Calculated results with some random noise added

monoclinic HfO2 (space group P21/c), Ba on Hf's site next to N on O's site; approximate HSE06 (remark: Ba_Hf–N_O(+4) may not be converged; the host may rearrange around Ba_Hf–N_O(+4); the host may rearrange around Ba_Hf(0)); binding energy (positive if they attract) (Ba_Hf(0) + N_O(+4) → Ba_Hf–N_O(+4)) 2.08 eV
monoclinic ZrO2, N_O-Ta_Zr pair; approximate HSE06; energy lowering upon pairing, N_O(-1) + Ta_Zr(+1) → N_O–Ta_Zr(0) 0.36 eV
3C-SiC, C_Si-O_C complex; approximate HSE06; binding energy (positive if they attract) (C_Si(0) + O_C(+1) → C_Si–O_C(+1)) 2.43 eV
silicon, Sb in place of one Si atom next to a Sn_Si substitution; approximate HSE06; neutral binding energy 0.12 eV